Machine-learning estimates, not calculations

{"compound": "romarchite (SnO)", "system": "nearest-neighbor pair of a Cu interstitial and a Cl atom at an interstitial site", "method": "estimated HSE06", "binding energy of the neutral pair [eV]": 0.99}
{"compound": "diamond cubic Si", "space_group": "Fd-3m", "system": "As on Si's site next to Nb on Si's site", "method": "ML-predicted HSE06", "pair binding energy for a Fermi level at the valence band's top [eV]": -0.23}
{"compound": "tetragonal SrTiO3", "space_group": "I4/mcm", "system": "Ba_Ti-Cl_O complex", "method": "ML-estimated HSE06", "charge-neutral pair binding energy [eV]": 2.19}
{"compound": "rhombohedral LaAlO3", "system": "W on the La site next to a H interstitial", "method": "surrogate HSE06", "binding energy of the pair in charge state -1 [eV]": 1.57}
{"compound": "zinc-blende SiGe", "space_group": "F-43m", "system": "P on Ge's site next to interstitial vanadium (V, which isn't a vacancy), an ordered alloy", "method": "estimated hybrid DFT (HSE06)", "binding energy (positive = bound) for neutral pair from neutral constituents [eV]": 0.54}
{"compound": "wurtzite AlN", "space_group": "P63mc", "system": "substitutional Fe on the Al site and an empty Al lattice site side by side", "method": "ML-HSE06", "binding energy of the neutral pair [eV]": 0.27}
{"compound": "periclase (MgO)", "system": "Ga on Mg's site next to interstitial Cu", "method": "ML-estimated HSE06", "reaction energy gain for Ga_Mg(-1) + Cu_i(+1) → Ga_Mg–Cu_i(0) [eV]": 1.26}
{"compound": "α-Al2O3", "system": "complex of Li in place of one Al atom and Sn substituting for Al", "method": "estimated HSE06", "binding energy for Li_Al(-1) + Sn_Al(+1) → Li_Al–Sn_Al(0) [eV]": 0.8}
{"compound": "4H-SiC", "system": "B_Si substitution next to a Co_i interstitial", "method": "surrogate HSE06", "fixed-charge binding energy (q = 0) [eV]": 1.43}
{"compound": "bixbyite Sc2O3", "system": "Hf occupying one Sc site in the first coordination shell of a single La atom replacing Sc", "method": "surrogate HSE06", "defect-pair binding energy for Hf_Sc(+1) + La_Sc(+1) → Hf_Sc–La_Sc(+2) [eV]": -0.12}
{"compound": "zinc-blende GaAs", "system": "Sc on Ga's site next to interstitial Li", "method": "ML-predicted HSE06", "binding energy (positive if they attract) (Sc_Ga(0) + Li_i(+1) → Sc_Ga–Li_i(+1)) [eV]": 0.07}
{"compound": "bixbyite In2O3", "space_group": "Ia-3", "system": "As replacing an In atom paired with Si substituting for In", "method": "ML-predicted HSE06", "neutral complex dissociation energy [eV]": 0.64}
{"compound": "InGaZnO4", "space_group": "P2/m", "system": "Hf at a Zn site next to Li in place of one Zn atom, an ordered alloy", "method": "surrogate HSE06", "binding energy (positive if they attract) (Hf_Zn(+2) + Li_Zn(-1) → Hf_Zn–Li_Zn(+1)) [eV]": 0.9}
{"compound": "α-quartz SiO2", "system": "extra F atom between lattice sites with the Fe_i defect as its nearest neighbour", "method": "ML-estimated HSE06", "neutral complex dissociation energy [eV]": 3.91}
{"compound": "zinc-blende ZnS", "space_group": "F-43m", "system": "Si_Zn-H_i complex", "method": "estimated HSE06", "Fermi-level-dependent binding energy at mid-gap [eV]": 0.79}
{"compound": "β-Si3N4", "system": "1NN complex of a vacancy left by a missing Si atom with substitutional Hf on the Si site", "method": "surrogate HSE06", "binding energy (positive if they attract) (between neutral defects) [eV]": 1.34}